Surrogate-model predictions for materials that may not exist

With ML-r²SCAN, we obtain for Cu4AuZn (P-1) a K_0 of 149 GPa.